Within ML-r²SCAN+rVV10 and r²SCAN, Sr4Sb2O (P213) is found to have a total infrared intensity of 3102 km/mol. Si on the B site (Si_B) in tetragonal LiBO2 (at the allowed chemical potentials that minimize its formation energy) was studied in ML-r²SCAN with HSE06 band edges (remark: further charges may be stable), where its formation energy with Fermi level at valence band top (charge -1) equals 11.06 eV. Ba4Sr4Zn4SbP7 (P-1, no. 2) was studied in ML-r2SCAN meta-GGA, where its refractive index equals 3.00. NaLaS2 (R-3m, no. 166) was studied in ML-r2SCAN meta-GGA, where its highest polar longitudinal frequency equals 299 cm-1. In6MoO12 (R-3) (at 300 K) was studied in ML-r2SCAN meta-GGA, where its lattice thermal diffusivity equals 0.85 mm²/s. Within ML-r2SCAN meta-GGA, La2CuNi2BPt4 (P63/mmc, no. 194) is found to have a plasmonic quality −ε1/ε2 at 633 nm of 0.06. Y3Ir7B2 (R-3m, no. 166) was studied in ML-r2SCAN meta-GGA, where its daylight through a 10 nm film equals 17.7 %. Within ML-r2SCAN meta-GGA, CaFe18Si2Ru3N (P4/mbm, no. 127) is found to have a density of 7.49 g/cm³. Co4InSi3 (Pmm2) was studied in ML-r2SCAN meta-GGA, where its interband ε2 (1.5 eV) equals 21.0. Ba2ZrF8 (C2/m, no. 12) was studied in ML-r2SCAN meta-GGA, where its zero point energy equals 44.5 meV/atom. Within ML-r²SCAN shifted to the HSE06 gap, Sr6Sc4WN26 (Pc) is found to have a refractive index at 589 nm (along c) of 2.36. CeAg2Sb2 (Cmcm, no. 63) was studied in ML-r²SCAN+rVV10, where its least unscreened plasma energy over polarisations equals 1.29 eV. Zr4PtCu3 (R-3m, no. 166) was studied in ML-r2SCAN meta-GGA, where its reflectance (550 nm) equals 52.2 %. Zr3NTe (Cmcm) was studied in ML-r2SCAN meta-GGA, where its cohesive energy equals 5.99 eV/atom. Ta4AsAu3Se4 (Amm2, no. 38) was studied in ML-r²SCAN+rVV10, where its vibrational free energy (600 K) equals -185 meV/atom. CsKNiS2 (I4mm, no. 107) was studied in ML-r²SCAN+rVV10 shifted to the HSE06 gap, where its predicted onset above band gap equals 0.470 eV.